The following values are all machine-learning estimates of the named functional's results, rather than calculations or measurements. Some random noise has been added.

Using ML-HSE06, we find that the interstitial trapping energy (energy before capture minus energy after, neutral charge states throughout) for germanium containing an extra sodium atom between lattice sites attached to a vacant site bordered by two N in substitutional positions is about 3.0 eV.
In the ML-HSE06 description of Pd at an interstitial site adjacent to O at an interstitial site in diamond cubic Si, the binding energy (positive if they attract) (between neutral defects) is 0.5 eV.
The binding energy (positive if they attract) (between neutral defects) that ML-HSE06 assigns to the (Bi_Ge–Te_Ge) defect complex in germanium (Ge) is 0.93 eV.
If you need the segregation energy (dopant energy at the best interface site minus that inside the semiconductor) for interstitial zirconium at the interface of Si(111) with an overlayer of HfRh3 (remark: an idealized interface), ML-r2SCAN gives -3.33 eV.
In the ML-r2SCAN+rVV10 description of the Ag(001)/Mo2N(001) boundary decorated with an amount of hydrogen equivalent to 0.89 ML (remark: this method has passed no lab check, and failed one on pairs that react), the separation energy per unit area (after relaxation, impurity kept on the side that minimizes the energy) is 1.71 J m-2.
ML-HSE06 association energy (neutral pair from neutral constituents, positive means attraction) for the complex formed by Pd in an interstitial position and Sc in an interstitial position in zinc-blende SiGe (compositionally ordered alloy): 1.3 eV.
At the ML-HSE06 level, the pairing energy (neutral pair from neutral constituents, energy cost of separating the pair) for N on O's site next to Sn on Hf's site in HfO2 (Pca21) is 0.4 eV.
